A fitted model's guesses for real and hypothetical materials

CsZnTiOF5 in Imma by ML-r2SCAN => electron mass (along c) 14.9 m_e
amorphous Zr70Hf21Na9 by ML-r2SCAN (remark: a learned potential made the glass) => mean bond length 3.207 Å